Output of a DFT surrogate for real and hypothetical materials (not simulated directly):

Pd₁₅In₁₆ in Fm3̄m, cubic
functional: ML-r²SCAN
interband ε2 (1.25 eV): 5.54

In₀.₄₃₇₅Al₀.₀₆₂₅Ga₀.₅As₀.₅P₀.₅/AlₓGa₁₋ₓAs (x = 0.75) heterojunction, pseudomorphic on InP(110)
functional: ML-HSE06 + SOC
predicted first layer's gap: 0.98 eV

YZnAsS in P4/nmm, tetragonal
functional: ML-r2SCAN shifted to the HSE06 gap
direct absorption at 589 nm: 1.8 per μm

FeRuB in Fmmm, orthorhombic
functional: ML-r²SCAN
largest atomic moment: 2.63 μB

VGa4 in Im-3m
functional: ML-r²SCAN
cohesive energy: 3.43 eV/atom

Sr₂Zn₁₂Ga₄CuPt₃ in R3m, rhombohedral
functional: ML-r²SCAN
lowest plasma frequency: 2.96 eV

BiIrTe in P2₁/c, monoclinic
functional: ML-r²SCAN
daylight through a 10 nm film: 17.7 %

Zr₂MgIn₃ in Cm, monoclinic
functional: ML-r²SCAN
daylight through a 10 nm film: 22.5 %